ML-r²SCAN predicts that Ag2CaNi4Y2 in C2/m has a calculated density of 6.79 g cm⁻³.